Estimates, from a fitted model

For each compound: ML-estimated melting temperature T_m [kelvin]; ML-estimated highest phonon frequency [cm⁻¹]
CdCl10CsLa2Tl = 900, 260
La26Ru8In9 (space group P4/mbm) = 1100, 180
EuS2 (space group C2/c) = 1600, 340
KMgInF6 = 1300, 590
K8CeO6 = 1200, 410
Rb3ZnBr5 = 790, 190
Ba2NF = 1500, 340
Ag3InS4 = 990, 340